| Compound | Space group | Case | Functional | Formation energy [eV] |
|---|---|---|---|---|
| RbLaSnSe3 | R3m, rhombohedral | neutral missing La atom, La-rich growth conditions | ML-r2SCAN+rVV10 | 7.63 |
| Ca2LaSiN | P4/mmm, tetragonal | neutral missing N atom, N-rich growth conditions | ML-r2SCAN | 3.36 |
| Ba2PbZrO6 | Fm-3m, cubic | neutral missing O atom, O-rich growth conditions | ML-r2SCAN+rVV10 | 2.98 |
| Ti3NbN4 | P3m1, trigonal | neutral missing Nb atom, Nb-rich growth conditions | ML-r2SCAN | 1.39 |
| V15Te6Pt4 | P3 | neutral V vacancy, V-rich | ML-r2SCAN | 0.46 |
| Sb3Fe | P-4m2, tetragonal | neutral missing Fe atom, Fe-rich growth conditions | ML-r2SCAN | 0.52 |
| ZnNi4Sb6Ir7 | P2221, orthorhombic | neutral missing Ni atom, Ni-rich growth conditions | ML-r2SCAN | 0.32 |
| CdHf6N4 | P2/m, monoclinic | neutral missing N atom, N-rich growth conditions | ML-r2SCAN | 3.78 |
| Hf3ZrC3N | Pm-3m | neutral N vacancy, N-rich | ML-r2SCAN | 3.77 |
| CsKSeO3 | P-3m1, trigonal | neutral missing O atom, O-rich growth conditions | ML-r2SCAN | 2.93 |
| ErSeF | P4/nmm, tetragonal | neutral missing Er atom, Er-rich growth conditions | ML-r2SCAN | 8.67 |
| Sn4IrW | I4/mmm, tetragonal | neutral missing Sn atom, Sn-rich growth conditions | ML-r2SCAN | 1.21 |
| Zr4CN3 | Pm-3m, cubic | neutral missing N atom, N-rich growth conditions | ML-r2SCAN | 3.51 |
| V2BO | P63/mmc | neutral O vacancy, O-rich | ML-r2SCAN | 4.76 |
| SrB2S4 | Cc, monoclinic | neutral missing B atom, B-rich growth conditions | ML-r2SCAN | 2.91 |
| yttrium vanadate (YVO4) | I41/a, tetragonal | neutral missing O atom, O-rich growth conditions | ML-r2SCAN | 5.02 |